Surrogate-model predictions

ML-DFT-HSE06 gives the titanium-sulfur pair (TiGa–SP) in cubic GaP a binding energy (positive if they attract) (between neutral defects) of 1.23 eV.
ML-predicted DFT-HSE06 predicts that the chlorine-gallium pair (Cl_i–Ga_Zn) in zincite (OZn) has a binding energy (positive if they attract) (between neutral defects) of -0.65 eV.
estimated DFT-HSE06 predicts that the zirconium-fluorine pair (ZrLa–FO) in A-La2O3 has a binding energy (positive if they attract) (F_O(+1) + Zr_La(+1) → F_O–Zr_La(+2)) of 0.17 eV.
ML-estimated DFT-HSE06 predicts that the niobium-lutetium pair (NbAl–LuAl) in 2H-AlN (remark: shallow levels aren't counted) has a transition level above valence band (0/-1) of 5.11 eV.
ML-estimated DFT-HSE06 gives the hydrogen-cadmium pair (HC–CdSi) in 4H-CSi (remark: shallow levels aren't counted) a transition level above valence band (-2/-3) of 2.67 eV.
estimated DFT-HSE06 predicts that Cd on Y's site next to S on O's site in cubic Y2O3 (space group Ia-3) has a binding energy (positive if they attract) (Cd_Y(-3) + S_O(0) → Cd_Y–S_O(-3)) of 1.01 eV.
estimated DFT-r2SCAN gives the chromium–vacancy pair moving on the nitrogen sublattice in rock-salt NTi a migration barrier of 3.67 eV.
ML-DFT-HSE06 predicts that the gallium-bromine pair (GaMg–BrO) in rock-salt MgO (remark: shallow levels aren't counted) has a transition level above valence band (+2/0) of 4.98 eV.
ML-DFT-HSE06 predicts that the silicon-nitrogen pair (SiSn–NO) in cassiterite (O2Sn) has a binding energy (positive if they attract) (between neutral defects) of 0.12 eV.
ML-estimated DFT-HSE06 gives migration of the zirconium interstitial in wurtzite BeO (q = +4) a migration barrier of 2.57 eV.
ML-DFT-HSE06 gives migration of the hafnium interstitial in zinc-blende AsGa (q = +4) a migration barrier of 2.26 eV.
ML-DFT-HSE06 gives the titanium-scandium pair (TiMo–ScMo) in molybdenite (MoS2) (space group P6_3/mmc) a binding energy (positive if they attract) (Fermi level at mid-gap) of -0.33 eV.
surrogate DFT-HSE06 predicts that As on Al's site next to Li on Al's site in α-Al2O3 (space group R-3c) has a binding energy (positive if they attract) (As_Al(+2) + Li_Al(-1) → As_Al–Li_Al(+1)) of 1.34 eV.
surrogate DFT-HSE06 gives the carbon-nitrogen pair (C_i–N_Sb) in cubic GaSb a binding energy (positive if they attract) (Fermi level at the valence band's top) of 1.34 eV.
ML-DFT-HSE06 predicts that the iron-nitrogen pair (Fe_i–N_C) in cubic diamond (C) (remark: shallow levels aren't counted) has a transition level above valence band (+1/0) of 3.21 eV.
estimated DFT-HSE06 predicts that the tin-calcium pair (SnCe–CaCe) in ceria (CeO2) (space group Fm-3m) (remark: shallow levels aren't counted) has a transition level above valence band (0/-2) of 1.11 eV.
ML-predicted DFT-HSE06 gives B on Ge's site next to Cd on Ge's site in zinc-blende SiGe (space group F-43m) (an ordered alloy) a binding energy (positive if they attract) (Fermi level at the valence band's top) of 0.34 eV.
ML-predicted DFT-r2SCAN predicts that the fluorine–vacancy pair moving on the tellurium sublattice in zinc-blende TeZn (q = +1) has a migration barrier of 1.84 eV.
surrogate DFT-HSE06 gives the manganese-iron pair (MnGa–FeGa) in wurtzite GaN (remark: shallow levels aren't counted) a transition level below conduction band (+1/0) of 2.28 eV.
surrogate DFT-HSE06 predicts that the potassium-tin pair (K_i–Sn_Si) in α-quartz O2Si (remark: shallow levels aren't counted) has a transition level above valence band (+1/-1) of 4.98 eV.
ML-predicted DFT-HSE06 predicts that the selenium-boron pair (SeP–BIn) in zinc-blende InP (space group F-43m) has a binding energy (positive if they attract) (between neutral defects) of 0 eV.
ML-DFT-HSE06 gives the zinc-sodium pair (ZnSi–NaSi) in diamond cubic Si (space group Fd-3m) (remark: shallow levels aren't counted) a transition level above valence band (-1/-2) of 1.11 eV.
ML-DFT-HSE06 gives the chlorine-carbon pair (ClSe–CZn) in zinc-blende SeZn a binding energy (positive if they attract) (between neutral defects) of 1.44 eV.
ML-predicted DFT-r2SCAN predicts that migration of the bromine interstitial in zinc-blende AsB (q = +1) has a migration barrier of 1.82 eV.